# Values estimated by a neural network for materials that may not exist (not simulated directly)

1L-WSe2 on a NbS2 electrode by ML-r²SCAN+rVV10 with HSE06 band edges (remark: this method failed a lab check) => barrier height ΦBn 1.92 eV
KLaGeS4 (P2_1) by ML-r²SCAN+rVV10 => electron effective mass 1.39 m0
Ba3Al2O5S (P4/mmm) by ML-HSE06 => electronic dielectric constant 3.86
cesium rubidium zirconium telluride (CsRbZrTe3) (Pbcm), Cl interstitial defect by an ML model of the study of a defect (r²SCAN, against HSE06's band edges) (remark: further charges may be stable) => defect formation energy at mid-gap under the most favorable growth conditions 1.07 eV
La12Zn8Si5Ni15 (P1), (01-1) face by ML-r2SCAN => workfunction 3.04 eV
ScNiSi/O-terminated diamond(110) Schottky contact by ML-r²SCAN with HSE06 band edges (remark: this method failed a lab check) => barrier height ΦBn 3.99 eV
chalcopyrite AgGaTe2(110)/tetragonal SrS2(112) junction by ML-r²SCAN+rVV10 (remark: this method failed a lab check) => separation work 0.67 J/m^2
monoclinic ZnAs2(100)/hexagonal MoS2(0001) interface by ML-r²SCAN+rVV10 with HSE06 band edges => valence band offset ΔEv (positive if lower in MoS2) 0.92 eV
V3Pd/H-terminated diamond(110) Schottky contact by ML-r²SCAN with HSE06 band edges (remark: this method failed a lab check) => barrier height ΦBn 4.77 eV
2L-Nb2PdS6 by ML-r²SCAN+rVV10 (remark: this method failed a lab check) => interfacial work of separation 0.350 J/m^2
Co/Si(110) Schottky contact, with Pd segregation by ML-r²SCAN with HSE06 band edges (remark: this method failed a lab check) => barrier height ΦBn 0.63 eV
Sn5Ge4 (Cm) by ML-r2SCAN => ΔEf 0.05 eV per atom
La2FeO4 (Ibam) by ML-r²SCAN+rVV10 => compression modulus 134 GPa
K3SbNb2O6(BO3)2 (Cm) by ML-HSE06 => estimated bandgap 4.05 eV
ScV2O4 (P31), (0001) surface by ML-r2SCAN => meta-GGA (r2SCAN) adsorption energy for *O -1.86 eV
interface of Al0.1875Ga0.8125P0.875Sb0.125 with Al0.9375Ga0.0625As0.8125P0.1875, strained to GaAs (001) by ML-HSE06 + SOC (remark: this method failed a lab check) => conduction band offset ΔEc (positive if lower in Al0.1875Ga0.8125P0.875Sb0.125) -0.04 eV
Ti2NbCSb2 (P6_3mc) by ML-r2SCAN => ΔEf -0.60 eV per atom
lithium silver indium selenide (LiAgIn2Se4) (I-4) by ML-r2SCAN => estimated bandgap 1.18 eV
Yb3Bi3H4Pd (I4_1/amd) by ML-r2SCAN (remark: without LO-TO splitting) => highest phonon wavenumber at q = 0 (without LO–TO splitting) 1349 cm-1
NASICON-type RbZr2(PO4)3 by ML-r2SCAN => effective mass of a hole (m*h) 3.09 m0
Bi4Ge3O12 (I-43d), Al on Ge's site by ML-r²SCAN with HSE06 band edges (remark: further charges may be stable) => (+1/0) level relative to the valence band maximum 0.43 eV
scandium cobalt germanide (ScCoGe2) (Cmcm) by ML-r2SCAN => ΔEf -0.49 eV per atom
cubic PbTe(100)/orthorhombic YBO3(100) interface by ML-r²SCAN+rVV10 with HSE06 band edges => valence band offset ΔEv (positive if lower in YBO3) 3.17 eV
cesium silver telluride (CsAg2Te3) (P2_1/m) by ML-r²SCAN+rVV10 => elastic shear modulus 9.2 GPa